# Values estimated by a neural network

| formula | space group | method | effective mass of electrons [m₀] |
|---|---|---|---|
| gadolinium zinc molybdenum oxide (Gd2Zn3MoO9) | P312 | ML-r2SCAN | 2.10 |
| RbAu(SeO4)2 | C2/m | ML-r2SCAN | 2.35 |